Source of all values: a machine-learned model estimating the named method's output, not calculations or measurements. Some random noise has been added.

Surrogate HSE06 predicts the binding energy (neutral pair relative to its separate neutral parts, positive if bound) for an extra N atom between lattice sites in the first coordination shell of a single P atom replacing O in hafnon, HfSiO4 to be 3.88 eV.
For W on a host lattice site as a nearest neighbour of In on a host lattice site in Ge (Fd-3m), the complex binding energy (sum of the two neutral formation energies minus that of the neutral pair) at the surrogate HSE06 level of theory is -0.3 eV.
The surrogate HSE06 prediction for the pair dissociation energy (energy needed to split the neutral pair into isolated neutral defects) of Bi on the Ce sublattice as a nearest neighbour of substitutional Pt on the Ce site in CeO2 is 0.1 eV.
Note that the surrogate HSE06 overall cluster binding energy (all species neutral, positive when more stable than the fully separated parts) for the vacancy-centred CAs2V cluster in silicon is 3.7 eV.
With surrogate HSE06, the interstitial trapping energy (energy before capture minus energy after, neutral charge states throughout) for Zr at an interstitial site bound to a vacancy with four B on neighbouring lattice sites in Si (Fd-3m) is 4.6 eV.
Q: What is the surrogate HSE06 total binding energy (fully separated minus clustered, neutral charge states throughout) for a monovacancy with two Al and one Zn substituted in its first shell in Si (Fd-3m)? A: about 3.9 eV.
For As substituting for Ti and Nb occupying one Ti site in adjacent positions in the anatase TiO2 lattice, surrogate HSE06 gives the association energy (energy released on pairing, with all species neutral) as about 0.48 eV.
For a single In atom replacing Si as a nearest neighbour of the Pt interstitial in SiGe, ordered as zinc blende (the real alloy is random), the surrogate HSE06 pair binding energy (neutral charge states, negative if unbound) is 1.03 eV.
The surrogate HSE06 result for the binding energy of the nearest-neighbour configuration of substitutional Ta on the Zr site and one S atom in an interstitial position in monoclinic ZrO2 (remark: all defects neutral) is 3.56 eV.
This section concerns the Mn_i defect located at the Si(110)/Cd boundary (remark: an idealized interface), whose segregation energy (best interface site versus semiconductor bulk, negative values favour pile-up) in surrogate r2SCAN is -0.6 eV.
The surrogate HSE06 result for the pair binding energy of TiO2 (I41/amd) containing a single Te atom replacing O and the S-on-O substitution as nearest neighbours (remark: all defects neutral) is 1.03 eV.
